Surrogate-model predictions

[estimated r2SCAN+rVV10] cubic YZn (100) on top of tetragonal ZnGeAs2 (100) (remark: this method failed a lab check: work of separation): work of separation = 2.6 J/m²
[estimated r2SCAN+rVV10] P63/mmc Os(10-11) on Fm-3m HoTe(100): work of separation = 2.7 J/m²
[estimated r2SCAN+rVV10] face-centered cubic Ni (111) on top of cubic Cu3Au (110): work of separation = 3.2 J/m²
[estimated r2SCAN+rVV10] tetragonal SrMoO4 (001) on top of tetragonal MgAs4 (101): work of separation = 0.7 J/m²
[estimated r2SCAN+rVV10] Pm-3m YZn(110) on I4/mcm W5Si3(100): work of separation = 2.6 J/m²
[estimated r2SCAN+rVV10] trigonal Ti2O (01-11) on top of bct In (101): work of separation = 2.1 J/m²
[estimated r2SCAN+rVV10] V (110)/HfSiO4 (101) (remark: this method failed a lab check: a work of adhesion's change between two substrates): work of separation = 2 J/m²
[estimated r2SCAN+rVV10] La (111)/IrO2 (101) (remark: this method has passed no lab check, and failed one on pairs that react): work of separation = 5.1 J/m²
[estimated r2SCAN+rVV10] cubic Nb3Ge (100) on top of tetragonal Y2BiO2 (001): work of separation = 2.7 J/m²
[estimated r2SCAN+rVV10] monoclinic Cu2SiSe3 (010) on top of rhombohedral LaAlO3 (11-20): work of separation = 0.9 J/m²
[estimated r2SCAN+rVV10] orthorhombic PtGe2 (101) on top of tetragonal Cu2CdSnS4 (001) (remark: this method failed a lab check: work of separation): work of separation = 0.8 J/m²
[estimated r2SCAN+rVV10] monoclinic BaBiO3 (010) on top of TiO2 (110) [P42/mnm]: work of separation = 1.1 J/m²
[estimated r2SCAN+rVV10] hexagonal MoP (10-10) on top of emplectite BiCuS2 (001) (remark: this method failed a lab check: work of separation): work of separation = 0.8 J/m²
[estimated r2SCAN+rVV10] orthorhombic Cu2GeTe3 (121) on top of tetragonal Ta5Si3 (110): work of separation = 3.1 J/m²
[estimated r2SCAN+rVV10] Pbam Ti9Se2(100) on Fm-3m Ag(110): work of separation = 2.7 J/m²
[estimated r2SCAN+rVV10] orthorhombic ZrGe2 (010) on top of cubic Laves phase ZrW2 (110): work of separation = 4.1 J/m²